Approximate values from a learned model for real and hypothetical materials (not calculations)

When a neutral N vacancy in SrWSiN4 (P1) (N-rich) is calculated with ML-r²SCAN, the E_form is 3.2 eV.
We ran ML-r²SCAN on the SnPdTl₂Cl₈ (010) surface (#2) (from the bulk band edges) and found that its E_vac − E_VBM is 6.5 eV.
We ran ML-HSE06 + spin-orbit coupling on the interface of In₀.₁₂₅Ga₀.₈₇₅As₀.₁₈₇₅P₀.₈₁₂₅ with In₀.₁₂₅Al₀.₀₆₂₅Ga₀.₈₁₂₅As₀.₄₃₇₅P₀.₅₆₂₅, (110) orientation, at the in-plane lattice constant of Ge (remark: this method failed a lab check) and found that its valence band offset (In₀.₁₂₅Ga₀.₈₇₅As₀.₁₈₇₅P₀.₈₁₂₅ relative to In₀.₁₂₅Al₀.₀₆₂₅Ga₀.₈₁₂₅As₀.₄₃₇₅P₀.₅₆₂₅) is -0.1 eV.
When the (K_Ge + Ge_K) defect complex in potassium metagermanate (K₂GeO₃) (#44) (charge: 0) is calculated with ML-r2SCAN+rVV10, the antisite pair formation energy (nearby sites) is 4.3 eV.
We ran ML-r2SCAN with HSE06 band edges on Cu on S's site in CuAl3TeS4 (Pm) (in the growth that favours it most) (remark: further charges may be stable) and found that its defect formation enthalpy with the Fermi energy at midgap is 1.9 eV.
We ran ML-r2SCAN with HSE06 band edges on Si (111) with a ZrNi overlayer (remark: this method failed a lab check) and found that its ΦBn is 0.4 eV.
We ran ML-r2SCAN+rVV10 on MnSbGeO₈ (#20) and found that its estimated Eg is 0.8 eV.
When WAg₃NbS₆ (#82) is calculated with ML-r2SCAN and r2SCAN+rVV10, the high-frequency dielectric constant is 7.4.
When a-In₀.₆₁Sn₀.₂₁B₀.₁₈O₁.₆ is calculated with ML-r2SCAN+rVV10 (remark: a learned potential made the glass), the energy of formation from the elements is -1.9 eV atom⁻¹.
We ran ML-HSE06 + spin-orbit coupling on the interface of In₀.₅Al₀.₀₆₂₅Ga₀.₄₃₇₅As with GaAs₁₋ₓPₓ (x = 0.75), (001) orientation, at the in-plane lattice constant of GaAs (remark: this method failed a lab check) and found that its conduction band offset (GaAs₀.₂₅P₀.₇₅ relative to In₀.₅Al₀.₀₆₂₅Ga₀.₄₃₇₅As) is 0.4 eV.
We ran ML-r2SCAN+rVV10 with HSE06 band edges on cubic HfB₁₂ (110) on orthorhombic RuSb₂ (110) (remark: this method failed a lab check) and found that its ΦBn is 0.0 eV.
When V₁₂PtMg₅O₃₆ (#12) is calculated with ML-r²SCAN, the ε∞ (r2SCAN) is 5.4.
When Ag₄Pt₁₃Nd₆ (#229) is calculated with ML-r²SCAN, the elastic shear modulus is 52 GPa.
We ran ML-r2SCAN with HSE06 band edges on ZnO (000-1) with a Ca₂In overlayer (remark: this method failed a lab check) and found that its ΦBn is 0.0 eV.
We ran ML-r²SCAN on the Sn₂Th₂Y (211) surface (#127) and found that its surface energy per unit area is 1.1 J/m2.
When Pd₄CuZn₃Ca₁₆ (#123) is calculated with ML-r²SCAN, the incompressibility is 30 GPa.